A fitted model's guesses (not first-principles results)

With ML-hybrid DFT (HSE06), we obtain for NiMn2Nb4O12 [P3] a predicted bandgap energy of 2.26 eV.

Calculations on an Ir$_{2}$Sb$_{5}$Ga(100) slab [#12] with ML-DFT (r2SCAN) yield a surface energy σ of 0.77 J m⁻².

Calculations on Cr on Nb's site in Nb2Pd3Se8 [Pbam] with ML-r²SCAN with HSE06 band edges (remark: further charges may be stable) yield a charge-state transition level (-/0) referenced to the VBM of 0.78 eV.

With ML-r²SCAN+rVV10, we obtain for a TlFe$_{3}$Te$_{3}$(011) slab [#11] a surface energy σ of 0.31 J m⁻².

With ML-r²SCAN+rVV10, we obtain for C$_{6}$H$_{4}$NaIO$_{2}$ [#14] a G of 6.7 GPa.

Calculations on the interface of AlP$_{1-x}$Sb$_{x}$ (x = 0.625) with AlAs$_{1-x}$Sb$_{x}$ (x = 0.4375), coherently strained to (110)-oriented InP with ML-HSE06 with spin–orbit coupling (remark: this method failed a lab check) yield a conduction-band offset (AlAs$_{0.5625}$Sb$_{0.4375}$ minus AlP$_{0.375}$Sb$_{0.625}$) of 0.11 eV.

Calculations on Si0.9375Ge0.0625/Si on Si0.53125Ge0.46875(001) with ML-HSE06 with spin–orbit coupling (remark: this method failed a lab check) yield a valence-band offset (Si$_{0.9375}$Ge$_{0.0625}$ minus Si) of 0.03 eV.

Calculations on the AlGaN$_{2}$(0001)–La$_{3}$Sn$_{7}$ interface with ML-r²SCAN with HSE06 band edges (remark: this method failed a lab check) yield an E$_{c}$ − E$_{F}$ at the interface of 1.52 eV.